# Estimates from a network trained on simulations for possibly hypothetical materials (not calculations)

When a-HfO2 with an AlSb metal gate is calculated with ML-r2SCAN meta-GGA (remark: a learned potential made the glass; this method failed a lab check), the effective work function is 3.53 eV.

We ran ML-r2SCAN meta-GGA on a-Al2O3 with a crystalline Ni3Zn metal gate (remark: a learned potential made the glass; this method failed a lab check) and found that its effective work function is 4.71 eV.

We ran ML-r2SCAN meta-GGA on a-SiO2 with a crystalline Hf3VN4 metal gate (remark: a learned potential made the glass; this method failed a lab check) and found that its effective work function is 4.71 eV.

We ran ML-r2SCAN meta-GGA on a-HfO2 with a crystalline RhLa metal gate, interfacial oxygen 7 nm⁻² (remark: a learned potential made the glass; this method failed a lab check) and found that its effective work function is 3.80 eV.